Predictions of a model fitted to DFT.

single-layer platinum ditelluride on a tungsten (110) electrode / ML-r2SCAN+rVV10 with HSE06 band edges (remark: this method failed a lab check) / n-type barrier height: 1.1 eV
titanium dioxide (112) (I4_1/amd) contacted by cubic hafnium nitride (100) / ML-r2SCAN+rVV10 with HSE06 band edges (remark: this method failed a lab check) / n-type barrier height: 0.2 eV